ML-r2SCAN meta-GGA gives K2PdH2F8 (P21/c) (at 300 K) a median heat-carrier lifetime of 3.26 ps.
ML-r2SCAN meta-GGA predicts that Cs2ZnF4 (P2/c, no. 13) (at 300 K) has a median heat-carrier lifetime of 5.0 ps.
ML-r2SCAN+rVV10 predicts that K2SeS3 (P21/c, no. 14) (at 300 K) has a median heat-carrier lifetime of 4.8 ps.
ML-r2SCAN meta-GGA predicts that CaHfV2S8 (I-4m2, no. 119) (at 300 K) has a median heat-carrier lifetime of 7.6 ps.
ML-r2SCAN meta-GGA gives Sr3MgSiN4 (Pnna, no. 52) (at 300 K) a median heat-carrier lifetime of 10.8 ps.
ML-r2SCAN meta-GGA predicts that SrCdW2O8 (R-3) (at 300 K) has a median heat-carrier lifetime of 3.85 ps.
ML-r2SCAN+U gives Ni2InAlO5 (P-1) (at 300 K) a median heat-carrier lifetime of 23.6 ps.
ML-r2SCAN meta-GGA predicts that Si2B2C7N14 (P1, no. 1) (at 300 K) has a median heat-carrier lifetime of 7.6 ps.
ML-r2SCAN meta-GGA gives Ba3CdSiN4 (Pnna, no. 52) (at 300 K) a median heat-carrier lifetime of 10.1 ps.
ML-r2SCAN meta-GGA gives BaZr4O9 (P21, no. 4) (at 300 K) a median heat-carrier lifetime of 6.6 ps.
ML-r2SCAN meta-GGA gives Zn4Ga6O12Se (I-43m, no. 217) (at 300 K) a median heat-carrier lifetime of 55 ps.
ML-r2SCAN meta-GGA predicts that Th2Ni2InBi (I-42d) (at 300 K) has a median heat-carrier lifetime of 19.4 ps.
ML-r2SCAN meta-GGA predicts that C4H6N2O4 (P-1) (at 300 K) has a median heat-carrier lifetime of 2.59 ps.
ML-r2SCAN meta-GGA predicts that BaGeWO6 (P-6c2, no. 188) (at 300 K) has a median heat-carrier lifetime of 9.7 ps.
ML-r2SCAN meta-GGA gives Ba3Ti2O7 (R-3, no. 148) (at 300 K) a median heat-carrier lifetime of 8.7 ps.
ML-r2SCAN+rVV10 gives AgPrGeTe4 (I-4, no. 82) (at 300 K) a median heat-carrier lifetime of 15.2 ps.
ML-r2SCAN meta-GGA predicts that La3Al5Cu3Te9P3 (C2/c) (at 300 K) has a median heat-carrier lifetime of 19.0 ps.
ML-r2SCAN+U predicts that Ca15Zn3Sb4O28 (C2/m, no. 12) (at 300 K) has a median heat-carrier lifetime of 5.0 ps.
ML-r2SCAN meta-GGA predicts that Sb6FeGe2S14 (P3) (at 300 K) has a median heat-carrier lifetime of 11.7 ps.
ML-r2SCAN meta-GGA predicts that Al2O2(SeO4) (C2/c, no. 15) (at 300 K) has a median heat-carrier lifetime of 4.4 ps.
ML-r2SCAN+rVV10 gives SnSb2Se3S3 (R3) (at 300 K) a median heat-carrier lifetime of 16.6 ps.
ML-r2SCAN meta-GGA predicts that CsKTb2Se4 (R-3m) (at 300 K) has a median heat-carrier lifetime of 11.7 ps.
ML-r2SCAN meta-GGA gives BaTb2MgO5 (Pnma, no. 62) (at 300 K) a median heat-carrier lifetime of 13.7 ps.
ML-r2SCAN+rVV10 predicts that GaAsP (P21, no. 4) (at 300 K) has a median heat-carrier lifetime of 94 ps.